Surrogate-model predictions

Pd₃S(111) (Cmcm)/BiTi₈O₇(010) (Cmmm) junction | estimated r2SCAN+rVV10 | ideal work of separation: 2.66 J m⁻²
Ta-ended ε-Fe2N-type Ta₂N(101̄1)–Al(111) interface | estimated r2SCAN+rVV10 (remark: this method has passed no lab check, and failed one on pairs that react) | ideal work of separation: 3.63 J m⁻²
ZrPtGe(100) (Pnma)/W₂C(010) (Pbcn) junction | estimated r2SCAN+rVV10 | ideal work of separation: 4.96 J m⁻²
GeO₂(110) (P4₂/mnm)/SrBiO₃(101̄) (P2₁/c) junction | estimated r2SCAN+rVV10 | ideal work of separation: 2.04 J m⁻²
KCuO₂(010) (Cmcm)/LiF(100) (Fm3̄m) junction | estimated r2SCAN+rVV10 | ideal work of separation: 0.2 J m⁻²
MnAl(001) (P4/mmm)/Y₂MoO₆(100) (C2/c) junction | estimated r2SCAN+rVV10 (remark: this method failed a lab check: work of separation) | ideal work of separation: 2.08 J m⁻²
Ni₃Si(110) (Pm3̄m)/Bi₂Ru₂O₇(100) (Fd3̄m) junction | estimated r2SCAN+rVV10 | ideal work of separation: 2.51 J m⁻²
Ca₂GeO₄(101) (Pnma)/Li₂S(111) (Fm3̄m) junction | estimated r2SCAN+rVV10 | ideal work of separation: 1.28 J m⁻²
WSi₂(110) (I4/mmm)/RuB₂(110) (Pmmn) junction | estimated r2SCAN+rVV10 | ideal work of separation: 3.63 J m⁻²
Im-3m Cs(111) on I41/amd ThCl4(100) | estimated r2SCAN+rVV10 (remark: this method failed a lab check: work of separation) | ideal work of separation: 0.81 J m⁻²
Ni₃C(101̄4) (R3̄c)/Ru₇B₃(112̄0) (P6₃mc) junction | estimated r2SCAN+rVV10 | ideal work of separation: 4.72 J m⁻²
Ce(001) on TaN(001) (rock salt structure) | estimated r2SCAN+rVV10 (remark: this method has passed no lab check, and failed one on pairs that react) | ideal work of separation: 2.19 J m⁻²